Learned estimates of DFT results for possibly hypothetical materials (not calculations):

[ML-r²SCAN] IrZrMnMg3 (P6_3mc): Young's modulus = 119 GPa
[ML-r²SCAN] RaTi2AlZn (P-6c2): Young's modulus = 65 GPa
[ML-r²SCAN] ScHfIr2BiBa (I-4): Young's modulus = 92 GPa
[ML-r²SCAN] Sr4SO3 (P6_3): Young's modulus = 83 GPa